According to ML-r²SCAN, the Al2O3–crystalline Mo3HfN4 interface (remark: a learned potential made the glass; this method failed a lab check) has an effective work function of 3.45 eV. According to ML-r²SCAN, the SiO2–CoZr interface (remark: a learned potential made the glass; this method failed a lab check) has an effective work function of 3.48 eV. According to ML-r²SCAN, the HfO2–Mn3Al interface (remark: a learned potential made the glass; this method failed a lab check) has an effective work function of 3.74 eV. At the ML-r²SCAN level, the ZrO2–largely disordered Ni3Zr interface (remark: a learned potential made the glass; this method failed a lab check) shows an effective work function of 3.81 eV. According to ML-r²SCAN, the HfSiO4–Ti3Cd interface (remark: a learned potential made the glass; this method failed a lab check) has an effective work function of 3.91 eV. At the ML-r²SCAN level, the HfSiO4–crystalline V3Ru interface (remark: a learned potential made the glass; this method failed a lab check) shows an effective work function of 4.23 eV. According to ML-r²SCAN, the Al2O3–Cd3Bi interface, with 7 interfacial O atoms per nm² (remark: a learned potential made the glass; this method failed a lab check) has an effective work function of 5.14 eV. According to ML-r²SCAN, the SiO2–MnSi3 interface (remark: a learned potential made the glass; this method failed a lab check) has an effective work function of 4.32 eV. At the ML-r²SCAN level, the HfSiO4–crystalline Ru3Al interface, with 4.5 interfacial O atoms per nm² (remark: a learned potential made the glass; this method failed a lab check) shows an effective work function of 5.05 eV. At the ML-r²SCAN level, the HfO2–crystalline AuTl interface, with 4.5 interfacial O atoms per nm² (remark: a learned potential made the glass; this method failed a lab check) shows an effective work function of 5.62 eV. According to ML-r²SCAN, HfSc on amorphous Al2O3 (remark: a learned potential made the glass; this method failed a lab check) has an effective work function of 3.50 eV. According to ML-r²SCAN, the HfO2–MoNb interface (remark: a learned potential made the glass; this method failed a lab check) has an effective work function of 3.78 eV. According to ML-r²SCAN, the HfSiO4–NbSn interface (remark: a learned potential made the glass; this method failed a lab check) has an effective work function of 4.64 eV. According to ML-r²SCAN, the Al2O3–crystalline Hf3WN4 interface (remark: a learned potential made the glass; this method failed a lab check) has an effective work function of 4.87 eV. At the ML-r²SCAN level, the Al2O3–crystalline Zr3HfN4 interface (remark: a learned potential made the glass; this method failed a lab check) shows an effective work function of 4.02 eV. At the ML-r²SCAN level, Ba3Zn on amorphous ZrO2 (remark: a learned potential made the glass; this method failed a lab check) shows an effective work function of 3.54 eV. According to ML-r²SCAN, the ZrO2–NiCu interface (remark: a learned potential made the glass; this method failed a lab check) has an effective work function of 4.23 eV. At the ML-r²SCAN level, the ZrO2–Os3Ru interface, with 4.5 interfacial O atoms per nm² (remark: a learned potential made the glass; this method failed a lab check) shows an effective work function of 4.93 eV. According to ML-r²SCAN, the ZrO2–largely disordered BeRh interface, with 2 interfacial O atoms per nm² (remark: a learned potential made the glass; this method failed a lab check) has an effective work function of 4.21 eV. At the ML-r²SCAN level, the Al2O3–FeAg interface (remark: a learned potential made the glass; this method failed a lab check) shows an effective work function of 4.11 eV. According to ML-r²SCAN, the SiO2–crystalline W3YN4 interface (remark: a learned potential made the glass; this method failed a lab check) has an effective work function of 3.92 eV. At the ML-r²SCAN level, the ZrO2–MoLu interface (remark: a learned potential made the glass; this method failed a lab check) shows an effective work function of 3.60 eV. At the ML-r²SCAN level, the Al2O3–Ir3Ta interface (remark: a learned potential made the glass; this method failed a lab check) shows an effective work function of 4.66 eV. According to ML-r²SCAN, the ZrO2–BeTa interface (remark: a learned potential made the glass; this method failed a lab check) has an effective work function of 3.87 eV.